| compound | space group | method | predicted band gap [eV] |
|---|---|---|---|
| Hf3ScO4 | Pm-3m, No. 221 | ML-LDA | 0.0 |